NiAl(110)–monolayer HfSe₂ interface
functional: ML-r²SCAN+rVV10
unrelaxed W_sep: 0.50 J/m2